Estimates, from a fitted model

ML-estimated thermal conductivity [W/(m K)]:
BaF3Rb: 1.9
Fe1.9Ni0.1SeS: 3.1
cadmium lead fluoride Cd0.7Pb0.3F2: 1.4
Co2H10C12Se2Te11: 2.0
Ga0.94B0.06N: 30
K2ZrTeO6: 6.4
AlO12P3Sc2: 5.0
Co4O12Si3: 6.9
Cs3Bi2F6Cl3: 0.43
HfS5: 5.1
DyHSe (P-6m2): 4.7
LaOS2Yb: 1.9
lithium yttrium holmium chloride Li2YHoCl8 (I41/a): 1.2
orthorhombic F6Te: 1.8
As4OS5: 1.4
titanium iron antimonide Ti0.95Fe0.05Sb2: 2.8
S6TeV2: 2.0
aluminum cesium lithium selenide AlCs6LiSe5: 0.44
strontium cadmium gallium selenide Sr3CdGa12Se22: 0.70
GaSiTe3: 1.1
gallium oxide GaO: 20
NiS1.25Se0.75: 4.5
lithium yttrium erbium chloride LiY0.98Er0.02Cl4: 1.4
lithium iron sulfide LiFeS2 (P21/c): 7.1